# Values estimated by a neural network for known or invented materials

We ran ML-HSE on FeTa2O4 [I41/a] and found that its clamped-ion polarisability is 13.1 Å³ per formula unit.
When In3AsO7 [C2221] is calculated with ML-r²SCAN, the clamped-ion polarisability is 16.2 Å³ per formula unit.
When BaSrCa2O4 [Imma] is calculated with ML-r²SCAN and r²SCAN+rVV10, the clamped-ion polarisability is 14.1 Å³ per formula unit.
When In4SnTe4 [Pa-3] is calculated with ML-r²SCAN, the clamped-ion polarisability is 60.6 Å³ per formula unit.